Surrogate-model predictions

Crystal  Theory  Remark  Work of separation W_sep [J/m2]
VB(111) covered by Y5Ge3(10-10)  ML-r2SCAN+rVV10  -  3.1
YB2(10-11) covered by SrSn(111)  ML-r2SCAN+rVV10  -  1.4
Fm-3m Au(111) on Pm-3n Nb3Ge(110)  ML-r2SCAN+rVV10  -  3.9
K3P(10-10) covered by Ta5Si3(101)  ML-r2SCAN+rVV10  this method failed a lab check: work of separation  1.3
SrSn(001) covered by Tb(0001)  ML-r2SCAN+rVV10  -  1.6
Sm2O2Te(103) covered by Pt3Si(10-1)  ML-r2SCAN+rVV10  this method failed a lab check: work of separation  1.5
BaSnF6(11-20) covered by SrSn2As2(0001)  ML-r2SCAN+rVV10  this method failed a lab check: work of separation  0.3
K2O(111) covered by Os(0001)  ML-r2SCAN+rVV10  this method failed a lab check: work of separation  0.8